Output of a DFT surrogate for materials that may not exist (not simulated directly):

formula  functional  remark  formation energy per atom [eV atom⁻¹]
amorphous Ge46Si10Se44  ML-r2SCAN+D3  a learned potential made the glass  -0.10
Si₀.₆₁Ti₀.₂₈Mg₀.₁₁O₁.₄₉N₀.₂₆ glass  ML-r²SCAN  a learned potential made the glass  -2.64
Si₀.₅₅Al₀.₄₅O₁.₁₆N₀.₄₁ glass  ML-r²SCAN  a learned potential made the glass  -2.44
amorphous Ga32Se38S30  ML-r2SCAN+D3  a learned potential made the glass  -0.48
amorphous Sb27Si8Se65  ML-r2SCAN+D3  a learned potential made the glass  -0.23
Si₆₈Se₃₂ glass  ML-r2SCAN+D3  a learned potential made the glass  -0.27
amorphous Ge31Sb25Te7Se37  ML-r2SCAN+D3  a learned potential made the glass  -0.05
S₄₈As₄₂Sb₁₀ glass  ML-r2SCAN+D3  a learned potential made the glass  -0.05
MgO/SrO-doped Al₂O₃ glass (21.1 mol% MgO and 3.5 mol% SrO)  ML-r²SCAN  a learned potential made the glass  -3.09
amorphous Al73Y27 oxynitride with 22% N  ML-r²SCAN  a learned potential made the glass  -2.82
amorphous In54Ta25Al21 oxide  ML-r²SCAN  a learned potential made the glass  -2.50
amorphous Ge60Al29La11 oxynitride with 21% N  ML-r²SCAN  a learned potential made the glass  -2.21
amorphous Ge34Se55S11  ML-r2SCAN+D3  a learned potential made the glass  -0.19
amorphous Sb25Ge9Se35S31  ML-r2SCAN+D3  a learned potential made the glass  -0.18
amorphous La15S85  ML-r2SCAN+D3  a learned potential made the glass  -0.49
SrO-doped SiO₂ glass (13 mol% SrO)  ML-r²SCAN  a learned potential made the glass  -2.97